Surrogate-model predictions for materials that may not exist

V5Co4Ir (space group P4/mmm)
functional: ML-r²SCAN
formation energy: -0.19 eV/atom